Estimates for ideal, clean interfaces

R-3c Ga2O3(0001) on Cmc21 Si2N2O(010) | estimated r2SCAN+rVV10 | work of separation: 2.55 J/m²
Pm-3m SrTl(111) on P-3m1 Ge2As2Te5(0001) | estimated r2SCAN+rVV10 (remark: this method failed a lab check: work of separation) | work of separation: 1.28 J/m²
hexagonal AlB2(0001)/body-centered cubic W(110) junction | estimated r2SCAN+rVV10 | work of separation: 5.07 J/m²
trigonal Ti2O(0001)/yellow TlI(001) junction | estimated r2SCAN+rVV10 (remark: this method failed a lab check: work of separation) | work of separation: 1.47 J/m²